Machine-learning estimates, not calculations

formula, symmetry, system, method, result
hexagonal La2O3, -, F interstitial complexed with Y substituting for La, surrogate HSE06, binding energy (positive if they attract) (Y_La(0) + F_i(-1) → Y_La–F_i(-1)) 0.23 eV
cubic BAs, F-43m, Al on B's site next to C on B's site, ML-estimated HSE06, binding energy (positive if they attract) (between neutral defects) 0.14 eV
diamond cubic Si, "Fd-3m, no. 227", Cl interstitial complexed with substitutional In, estimated HSE06, binding energy (positive if they attract) (In_Si(-1) + Cl_i(+1) → In_Si–Cl_i(0)) 0.73 eV
wurtzite BeO, -, La substituting for Be complexed with B substituting for Be, ML-HSE06, binding energy (positive if they attract) (between neutral defects) 3.51 eV
ferroelectric orthorhombic HfO2, -, C interstitial complexed with Ni substituting for Hf, ML-HSE06, binding energy (positive if they attract) (Ni_Hf(-2) + C_i(-2) → Ni_Hf–C_i(-4)) 0.16 eV
sapphire (Al2O3), -, N interstitial complexed with Ga substituting for Al, estimated HSE06, binding energy (positive if they attract) (Ga_Al(0) + N_i(0) → Ga_Al–N_i(0)) 0.05 eV
2H-MoS2, P63/mmc, Hf on Mo's site next to interstitial H, surrogate HSE06, binding energy (positive if they attract) (between neutral defects) 1.56 eV
α-SnO, P4/nmm, B on Sn's site next to W on Sn's site, estimated HSE06, binding energy (positive if they attract) (B_Sn(-1) + W_Sn(+2) → B_Sn–W_Sn(+1)) 0.7 eV
CuAu-I ordered InGaAs2, P-4m2, "Sn on Ga's site next to Y on In's site, an ordered alloy", ML-predicted HSE06, binding energy (positive if they attract) (Sn_Ga(+1) + Y_In(0) → Sn_Ga–Y_In(+1)) -0.03 eV
wurtzite ZnO, P63mc, Nb on Zn's site next to interstitial H, ML-HSE06, binding energy (positive if they attract) (Nb_Zn(+1) + H_i(+1) → Nb_Zn–H_i(+2)) -0.43 eV
wurtzite GaN, "P63mc, no. 186", Zn substituting for Ga complexed with I substituting for N, ML-predicted HSE06, binding energy (positive if they attract) (between neutral defects) 3.94 eV
monoclinic ZrO2, "P21/c, no. 14", W substituting for Zr complexed with F substituting for O, estimated HSE06, binding energy (positive if they attract) (F_O(+1) + W_Zr(-1) → F_O–W_Zr(0)) 0.3 eV